# Output of a DFT surrogate for real and hypothetical materials

[ML-HSE06 + spin-orbit coupling] Si0.75Ge0.25/Si0.71875Ge0.28125 grown on Si(001) (remark: this method failed a lab check): Ev(Si0.75Ge0.25) - Ev(Si0.71875Ge0.28125) = -0.03 eV
[ML-HSE06 + spin-orbit coupling] In0.4375Al0.5Ga0.0625As/Zn0.625Cd0.375S grown on GaAs(001) (remark: this method failed a lab check): Ev(In0.4375Al0.5Ga0.0625As) - Ev(Zn0.625Cd0.375S) = 1.35 eV
[ML-HSE06 + spin-orbit coupling] GaSb/Al0.0625Ga0.9375Sb grown on In0.8125Al0.1875As(001) (remark: this method failed a lab check): Ev(GaSb) - Ev(Al0.0625Ga0.9375Sb) = 0.02 eV
[ML-HSE06 + spin-orbit coupling] Si0.28125Ge0.65625Sn0.0625/In0.25Ga0.75As0.4375P0.5625 grown on Ge(110) (remark: this method failed a lab check): Ev(Si0.28125Ge0.65625Sn0.0625) - Ev(In0.25Ga0.75As0.4375P0.5625) = 0.67 eV
[ML-HSE06 + spin-orbit coupling] In0.4375Ga0.5625As/In0.6875Ga0.3125As0.1875P0.8125 grown on GaAs(001) (remark: this method failed a lab check): Ev(In0.4375Ga0.5625As) - Ev(In0.6875Ga0.3125As0.1875P0.8125) = 0.41 eV
[ML-HSE06 + spin-orbit coupling] Si0.09375Ge0.90625/Si grown on GaP(110) (remark: this method failed a lab check): Ev(Si0.09375Ge0.90625) - Ev(Si) = 0.97 eV
[ML-HSE06 + spin-orbit coupling] GaAs0.0625Sb0.9375/AlSb on GaSb(110) (remark: this method failed a lab check): Ev(GaAs0.0625Sb0.9375) - Ev(AlSb) = 0.40 eV
[ML-HSE06 + spin-orbit coupling] Hg0.25Cd0.75S0.0625Te0.9375/Zn0.375Mg0.625Te grown on CdS0.5Te0.5(001) (remark: this method failed a lab check): Ev(Hg0.25Cd0.75S0.0625Te0.9375) - Ev(Zn0.375Mg0.625Te) = 0.64 eV
[ML-HSE06 + spin-orbit coupling] GaAs/In0.75Al0.25As on In0.3Ga0.7As(001) (remark: this method failed a lab check): Ev(GaAs) - Ev(In0.75Al0.25As) = 0.07 eV
[ML-HSE06 + spin-orbit coupling] In0.1875Ga0.8125Sb/In0.6875Ga0.3125As0.4375Sb0.5625 grown on In0.625Al0.375As(001) (remark: this method failed a lab check): Ev(In0.1875Ga0.8125Sb) - Ev(In0.6875Ga0.3125As0.4375Sb0.5625) = 0.23 eV
[ML-HSE06 + spin-orbit coupling] Zn0.8125Cd0.1875Se/In0.3125Ga0.6875As0.5P0.5 grown on GaAs(110) (remark: this method failed a lab check): Ev(Zn0.8125Cd0.1875Se) - Ev(In0.3125Ga0.6875As0.5P0.5) = -0.66 eV
[ML-HSE06 + spin-orbit coupling] GaP/Al0.8125Ga0.1875As0.125P0.875 on GaAs(001) (remark: this method failed a lab check): Ev(GaP) - Ev(Al0.8125Ga0.1875As0.125P0.875) = 0.45 eV